Estimated by a model fitted to DFT

| Crystal | Symmetry | System | Theory | Result |
|---|---|---|---|---|
| Si2N2O | Cmc21 | C on Si's site next to Hf on Si's site | ML-HSE06 | binding energy (positive if they attract) (Fermi level at the valence band's top) 0.81 eV |
| zinc-blende CdTe | - | Ga_Cd-F_i complex | ML-predicted HSE06 | charge-neutral pair binding energy 1.77 eV |
| zinc-blende ZnTe | - | complex of scandium on the zinc site and a chlorine interstitial | ML-HSE06 | binding energy evaluated at the conduction band's bottom 0.17 eV |
| 4H-SiC | - | Au_C-F_i pair | surrogate HSE06 | binding energy (positive if they attract) (Au_C(0) + F_i(+1) → Au_C–F_i(+1)) 1.63 eV |